Calculated results with some random noise added

approximate r2SCAN gives S hopping between interstitial positions in orthorhombic yttrium fluoride (doubly positive) an Em along [0 1 0] of 1.35 eV.
approximate r2SCAN gives Cr hopping between interstitial positions in ordered crystalline IGZO (triply positive, unpaired electrons: 3) (remark: r2SCAN's barrier changed by +0.41 eV from the smaller supercell to the larger, so it may not be converged in the cell's size) an Em along [0 1 0] of 0.75 eV.
approximate r2SCAN gives N migration by the interstitial mechanism in Rh (Fm-3m) (fcc) a migration barrier in all three dimensions of 1.14 eV.
approximate r2SCAN gives Ni migration by the interstitial mechanism in TiO2 (I41/amd) (anatase, charge +2, unpaired electrons: 2) a migration barrier in all three dimensions of 0.58 eV.
approximate r2SCAN predicts that Sb migration by the interstitial mechanism in ZnSe (F-43m) (zinc-blende, charge +1) has a migration barrier in all three dimensions of 0.41 eV.
approximate HSE06 predicts that Ar hopping between interstitial positions in zinc-blende ZnTe (net charge 0) has a migration barrier in all three dimensions of 0.67 eV.
approximate r2SCAN gives v_O-mediated Cl_O diffusion in rutile tin dioxide (triply positive) a migration barrier in all three dimensions of 2.03 eV.
approximate r2SCAN gives v_Si-mediated Sb_Si diffusion in 4H-silicon carbide (doubly negative, unpaired electrons: 1) a migration barrier at least along [1 2 0] of 3.04 eV.
approximate r2SCAN gives Ru migration by the vacancy mechanism in TiC (Fm-3m) (rock-salt, on Ti's site, paired with a vacancy of Ti) (remark: The search reached its limit of time before it had tried every likely hop, so a lower path is likelier than usual; The C atoms round a vacancy of Ti can bond to each other in many ways, of which a search meets only some) a migration barrier in all three dimensions of 5.92 eV.
approximate r2SCAN gives Sn hopping between interstitial positions in diamond-cubic silicon (net charge 0) (remark: In r2SCAN a form with the displaced host atom further from the guest, or the host further rearranged, lies up to 0.1 eV below the lowest compact form) a migration barrier in all three dimensions of 0.68 eV.
approximate r2SCAN predicts that O hopping between interstitial positions in hcp cobalt has a migration energy barrier Em parallel to the (0 0 1) plane of 0.78 eV.
approximate r2SCAN predicts that Zr hopping between interstitial positions in zinc-blende gallium arsenide (singly positive, unpaired electrons: 3) (remark: If the spin changes on the way, to 1 unpaired electrons, the barrier in r2SCAN could be as low as 1.26 eV) has a migration barrier in all three dimensions of 2.02 eV.
approximate r2SCAN gives H hopping between interstitial positions in bcc molybdenum a migration barrier in all three dimensions of 0.27 eV.
approximate HSE06 gives v_O-mediated F_O diffusion in zircon-type hafnium silicate (triply positive) (remark: The guest and the vacancy have formal charges of one sign, so they may repel, and be kept together only by the definition; The r2SCAN search in 324 sites also met a path whose top is at only about 1.7 eV) a migration barrier in all three dimensions of 3.02 eV.
approximate HSE06 predicts that Cl hopping between interstitial positions in rock-salt magnesium oxide (singly positive) has a migration barrier in all three dimensions of 2.35 eV.
approximate HSE06 predicts that Zn migration by the interstitial mechanism in BeO (P63mc) (wurtzite, charge 0) has a migration energy barrier Em parallel to the (0 0 1) plane of 1.81 eV.
approximate r2SCAN gives v_B-mediated Sn_B diffusion in zinc-blende boron arsenide (doubly negative) (remark: The r2SCAN search in 216 sites also met a path whose top is at only about 3.6 eV) a migration barrier in all three dimensions of 3.62 eV.
approximate r2SCAN gives As migration by the interstitial mechanism in BN (P63/mmc) (hexagonal, charge +1, unpaired electrons: 2) a migration energy barrier Em parallel to the (0 0 1) plane of 0.08 eV.
approximate r2SCAN gives v_Ru-mediated Pt_Ru diffusion in hcp ruthenium a migration energy barrier Em parallel to the (0 0 1) plane of 2.24 eV.
approximate HSE06 predicts that F migration by the interstitial mechanism in In2O3 (Ia-3) (bixbyite, charge -1) has a migration barrier in all three dimensions of 1.98 eV.
approximate r2SCAN gives N hopping between interstitial positions in bcc tungsten a migration barrier in all three dimensions of 1.43 eV.
approximate r2SCAN gives Ga hopping between interstitial positions in rhombohedral lanthanum aluminate (singly positive) a migration barrier in all three dimensions of 0.93 eV.
approximate HSE06 gives Zn hopping between interstitial positions in bulk 2H-tungsten diselenide (doubly positive) a migration energy barrier Em parallel to the (0 0 1) plane of 0.55 eV.
approximate r2SCAN predicts that Zr hopping between interstitial positions in bulk 2H-molybdenum disulfide (net charge 0) (remark: In r2SCAN a form with the displaced host atom further from the guest, or the host further rearranged, lies up to 0.3 eV below the lowest compact form) has a migration energy barrier Em parallel to the (0 0 1) plane of 0.81 eV.
approximate r2SCAN predicts that v_O-mediated Cl_O diffusion in corundum alumina (singly positive) (remark: At the highest saddle the closed shell isn't the lowest electronic state) has a migration energy barrier Em parallel to the (0 0 1) plane of 4.43 eV.
approximate r2SCAN predicts that Co hopping between interstitial positions in α-quartz germanium dioxide (doubly positive, unpaired electrons: 3) has an Em along [0 0 1] of 0.47 eV.
approximate HSE06 predicts that Mn migration by the interstitial mechanism in Si2N2O (Cmc21) (orthorhombic, charge +2, unpaired electrons: 5) has an Em along [0 0 1] of 0.9 eV.